Estimates, from a fitted model

Columns: ML-estimated Debye characteristic temperature [K]; ML-estimated bulk modulus [gigapascals]
Cu9Pd2Y is 313 134
C2Co2MgV is 494 184
GdSi6V6 is 598 163
Ir3Ge4 is 243 174
Nb0.7Ru1.3 is 372 272
NSn2Rh2 is 292 150
Li2CoGa is 365 62
Au3Bi4La3 is 193 74
Sr(HC)2 is 391 36.6
BiGeS2 is 188 42.1
BrSbSm is 200 48.9
Mg0.88Ca1.12C2O6 is 573 92
Ba2Co12P7 is 428 145
B2MnNi4P is 444 201
CuHoSe4Zn2 is 238 56
Ni2PbTb is 231 96
Ca3Ge3O12Sb2 is 358 72
Na2OSb2V2 is 228 49.3
Gd3Cu (Pnma) is 173 39.7
Ge2InSc2 is 307 81
YSe4Ge12 is 267 49.9
BaSSn3 is 191 43.7
GaNi2W is 251 210
BPdTi is 470 215
Y2Zr2O7 is 582 167
Mn2.66B1.84Pt0.16Rh5 is 359 213
GaSiTe3 is 184 32.9